# Surrogate-model predictions for known or invented materials (not simulated directly)

With an ML model of a learned potential, we obtain for amorphous Si20Ge9Se62S9 a volumetric mass density of 3.15 g/cm³.

With ML-r²SCAN+rVV10, we obtain for amorphous C91Si9 at 3.102 g/cm³ (remark: a learned potential made the glass) an elastic modulus (E) of 571 GPa.

Calculations on Sr2Be6Si2AsP7 in C2 with ML-DFT (r2SCAN) (remark: without LO-TO splitting) yield a maximum zone-center phonon frequency (no LO-TO splitting) of 596 cm-1.

With ML-DFT (r2SCAN), we obtain for an amorphous SiO$_2$–HfO$_2$ dielectric stack incorporating a layer of Ga–Y–O with cation fractions of 75% Ga and 25% Y (remark: a learned potential made the glass; this method failed a lab check; the HfO2 is largely crystalline) a ΔV$_{th}$ of -0.034 V.